Estimates, from a fitted model

Columns: ML-estimated stiffness coefficient C11 [GPa]; ML-estimated highest Γ-point phonon frequency [cm⁻¹]; ML-estimated linear thermal expansion coefficient [10⁻⁶ K⁻¹]; ML-estimated formation enthalpy per atom [eV/atom]; ML-estimated average volume per atom [Å³/atom]
AlInAs2: 101 360 5.3 -0.44 25.0
CaF3K: 111 380 22 -3.74 16.75
Pd0.9977Pt0.0023 [Fm-3m]: 229 210 12 -0.02 14.89
Rb2IF7: 27.7 570 41 -2.22 18.05
LaCu: 65 130 15 -0.15 24.4
Ca3MgGeF12: 117 610 14 -3.73 12.71
Lu0.76Zr0.24: 93 130 9 -0.10 27.7
Cr5C3: 414 650 9 -0.17 8.84
Nb0.81Mo0.19: 271 230 7.1 -0.05 17.46
MgZr7N7: 446 560 7.8 -1.84 12.30
Li2ReS3: 99 440 19 -1.01 15.97
Fe0.67Co0.33Pt: 320 240 12 -0.25 13.64
Ba2Co3Sb2O2: 130 420 15 -1.21 19.85
HoFe2B2C: 317 970 8 -0.46 10.85
Mn0.35Fe0.65: 182 310 12 -0.02 12.16
RbCd0.2Ba0.8F3: 75 390 21 -3.46 20.3